Estimated by a model fitted to DFT

rutile (TiO2), complex formed by B at the Ti position and a Na interstitial defect
functional: estimated HSE06
E_bind (neutral defects, positive if bound): 3.33 eV

HfO2 in Pca21, Fe on Hf's site next to P on O's site
functional: estimated HSE06
remark: shallow levels aren't counted
(3+/2+) defect level above the top of the valence band: 2.34 eV

2H-MoS2 in P6_3/mmc, complex formed by Re at the Mo position and a Co interstitial defect
functional: surrogate HSE06
E_bind (Fermi energy at the conduction band edge, positive if bound): 0.3 eV

4H-SiC in P63mc, N on C's site next to S on Si's site
functional: ML-estimated HSE06
E_bind (neutral defects, positive if bound): 1.55 eV

zinc-blende GaP, complex formed by Hf at the Ga position and a P vacancy
functional: surrogate HSE06
remark: shallow levels aren't counted
(0/1−) defect level below the bottom of the conduction band: 0.75 eV

2H-WS2 in P6_3/mmc, complex formed by a F interstitial defect and a Li interstitial defect
functional: ML-estimated HSE06
E_bind (Fermi energy at mid-gap, positive if bound): 0.65 eV

zinc-blende BN, diffusion of the Y(B)-V(B) complex, -3 charge state
functional: surrogate HSE06
migration barrier: 3.78 eV

cubic C in Fd-3m, complex formed by a substitutional B impurity and a substitutional W impurity
functional: ML-estimated HSE06
E_bind (neutral defects, positive if bound): 5.15 eV

ZrO2 in P21/c, Ni migration by the interstitial mechanism, monoclinic, charge +1
functional: surrogate r2SCAN
migration barrier: 2.49 eV

Ge-I, complex formed by a H interstitial defect and a Mn interstitial defect
functional: surrogate HSE06
E_bind (Fermi energy at the valence band edge, positive if bound): 0.74 eV

rhombohedral AlLaO3 in R-3c, complex formed by In at the Al position and Si at the La position
functional: ML-predicted HSE06
remark: shallow levels aren't counted
(2+/1+) defect level above the top of the valence band: 0.32 eV

hafnon (HfSiO4), complex formed by Ag at the Si position and a Si-on-Hf antisite defect
functional: ML-HSE06
E_bind ((Ag(Si)-Si(Hf))²⁺ formed from Ag(Si)¹⁺ + Si(Hf)¹⁺, positive if bound): 1.17 eV

wurtzite GaN in P6_3mc, complex formed by Re at the Ga position and a Cl interstitial defect
functional: ML-predicted HSE06
E_bind (neutral defects, positive if bound): 1.31 eV

cubic Y2O3 in Ia-3, complex formed by Zn at the Y position and a Fe interstitial defect
functional: ML-HSE06
E_bind ((Zn(Y)-Fe(i))¹⁺ formed from Zn(Y)¹⁻ + Fe(i)²⁺, positive if bound): 1.6 eV

zinc-blende CdTe, complex formed by a Te vacancy and a F interstitial defect
functional: estimated HSE06
E_bind ((V(Te)-F(i))¹⁺ formed from V(Te)²⁺ + F(i)¹⁻, positive if bound): 1.12 eV

β-Ga2O3 in C2/m, Mo on Ga's site next to interstitial O
functional: ML-predicted HSE06
remark: shallow levels aren't counted
(3+/2+) defect level above the top of the valence band: 1.15 eV

MgO in Fm-3m, C on O's site next to N on O's site
functional: estimated HSE06
remark: shallow levels aren't counted
(1+/0) defect level above the top of the valence band: 3.14 eV

bixbyite In2O3, complex formed by Mo at the In position and Si at the In position
functional: estimated HSE06
E_bind ((Mo(In)-Si(In))⁴⁺ formed from Mo(In)³⁺ + Si(In)¹⁺, positive if bound): -0.2 eV

α-quartz SiO2 in P3_221, complex formed by Al at the Si position and N at the O position
functional: surrogate HSE06
E_bind ((Al(Si)-N(O))¹⁻ formed from Al(Si)¹⁻ + N(O)⁰, positive if bound): -0.15 eV

zircon-type ZrSiO4, Ag(i) diffusion, +2 charge state
functional: ML-predicted HSE06
migration barrier: 0.27 eV

beta-Si3N4, complex formed by Ga at the N position and a Li interstitial defect
functional: ML-predicted HSE06
remark: shallow levels aren't counted
(2+/1+) defect level above the top of the valence band: 1.2 eV

B4 ZnO, complex formed by Ca at the Zn position and Sb at the Zn position
functional: ML-HSE06
E_bind ((Ca(Zn)-Sb(Zn))³⁺ formed from Ca(Zn)⁰ + Sb(Zn)³⁺, positive if bound): 0.08 eV

zinc-blende GaAs in F-43m, complex formed by Ti at the Ga position and a Li interstitial defect
functional: estimated HSE06
E_bind (Fermi energy at mid-gap, positive if bound): 0.05 eV

rutile SnO2 in P4_2/mnm, complex formed by Cl at the O position and Sc at the Sn position
functional: ML-predicted HSE06
E_bind ((Cl(O)-Sc(Sn))⁰ formed from Cl(O)¹⁺ + Sc(Sn)¹⁻, positive if bound): 0.86 eV